# Values estimated by a neural network for real and hypothetical materials (not simulated directly)

KGe3As3 (Pbam) by ML-r²SCAN+rVV10 => cohesive energy 3.44 eV/atom
Nb4Ru2Pt3 (#139) by ML-r2SCAN meta-GGA => cohesive energy 6.63 eV/atom
VTc2Ba (#225) by ML-r2SCAN meta-GGA => cohesive energy 4.57 eV/atom
B15SiSe6S10 (R3m) by ML-r²SCAN+rVV10 => cohesive energy 5.06 eV/atom
Sn3Te4O2 (#156) by ML-r²SCAN+rVV10 => cohesive energy 3.49 eV/atom
GeSb (I4mm) by ML-r2SCAN meta-GGA => cohesive energy 3.05 eV/atom
In2PbTe (I-42d) by ML-r²SCAN+rVV10 => cohesive energy 2.81 eV/atom
InGeSi (#156) by ML-r2SCAN meta-GGA => cohesive energy 3.57 eV/atom
YMg5Ga (#63) by ML-r2SCAN meta-GGA => cohesive energy 2.39 eV/atom
Ga2IrO6 (P42/mnm) by ML-r2SCAN meta-GGA => cohesive energy 4.74 eV/atom
BaAgAs2O8 (#2) by ML-r2SCAN meta-GGA => cohesive energy 4.25 eV/atom
KNaHfSe3 (Cmcm) by ML-r²SCAN+rVV10 => cohesive energy 4.31 eV/atom
Ca2Sc2CrTe2Au3 (#160) by ML-r2SCAN meta-GGA => cohesive energy 3.98 eV/atom
Pt8Au2Zr (#123) by ML-r2SCAN meta-GGA => cohesive energy 5.66 eV/atom
K2Rb4Se3 (#62) by ML-r2SCAN meta-GGA => cohesive energy 2.63 eV/atom
AlAuIn (P-6m2) by ML-r2SCAN meta-GGA => cohesive energy 3.37 eV/atom
Pt5Ga (#65) by ML-r2SCAN meta-GGA => cohesive energy 5.53 eV/atom
Ag2SnSe2S (#36) by ML-r²SCAN+rVV10 => cohesive energy 3.29 eV/atom
KTlHgF4 (I4mm) by ML-r2SCAN meta-GGA => cohesive energy 3.12 eV/atom
Ti2Ni2Cu3 (#65) by ML-r2SCAN meta-GGA => cohesive energy 4.54 eV/atom
La11MgGa8Pd3 (P-4m2) by ML-r2SCAN meta-GGA => cohesive energy 4.14 eV/atom
AsCoPd6 (#139) by ML-r2SCAN meta-GGA => cohesive energy 4.14 eV/atom
LiRhTa2O7 (#4) by ML-r2SCAN meta-GGA => cohesive energy 6.38 eV/atom
LuB12H12 (#163) by ML-r2SCAN meta-GGA => cohesive energy 4.48 eV/atom
Na2Zn3Sb3 (#193) by ML-r²SCAN+rVV10 => cohesive energy 2.22 eV/atom
Ti3MoIr3Ru (#38) by ML-r2SCAN meta-GGA => cohesive energy 6.67 eV/atom
KTlPu2Cl8 (#10) by ML-r²SCAN+rVV10 => cohesive energy 3.99 eV/atom
CuInSnSiN4 (#14) by ML-r²SCAN+rVV10 => cohesive energy 4.69 eV/atom
Mo3Fe10Ru20P6 (#139) by ML-r2SCAN meta-GGA => cohesive energy 5.59 eV/atom
ordered Cs0.4Rb0.6AgI2 (#38) by ML-r²SCAN+rVV10 => cohesive energy 2.69 eV/atom
La2AlCrS6 (#14) by ML-r2SCAN meta-GGA => cohesive energy 5.11 eV/atom
Pt8AuB5 (C2/m) by ML-r2SCAN meta-GGA => cohesive energy 5.92 eV/atom